Neural-network predictions for real and hypothetical materials (not calculations).

orthorhombic ordered Sb$_2$TeSe$_{0.5}$S$_{1.5}$ in Pmc2$_1$ by ML-r2SCAN+rVV10 → shear modulus μ 15 GPa